compound  symmetry  theory  remark  result
AlSb(100)/YGe₃(010) junction  -  ML-r2SCAN+rVV10  this method failed a lab check  work of separation 1.89 J m-2
PtSi/6H-SiC(0001̄) Schottky contact  -  ML-r2SCAN with HSE06 band edges  this method failed a lab check  ΦBn 1.24 eV
BaTi0.5Ge0.5O3/La0.5Bi0.5Ga0.25Sc0.75O3 on PbTiO3(001)  -  an ML model of a dielectric-dependent hybrid with spin–orbit coupling  this method failed a lab check  ΔEv (BaTi₀.₅Ge₀.₅O₃ relative to La₀.₅Bi₀.₅Ga₀.₂₅Sc₀.₇₅O₃) -0.97 eV
InYCa  #194  ML-r2SCAN meta-GGA  -  formation energy -0.50 eV atom⁻¹